Predictions of a model fitted to DFT (not calculations):

## Na$_6$Hf$_5$Th$_4$Mg$_3$O$_{24}$ in P2/m, Na-on-Mg antisite defect
ML-DD-RSH-CAM results
remark: further charges may be stable
acceptor level (1-/0) above E$_v$: 1.89 eV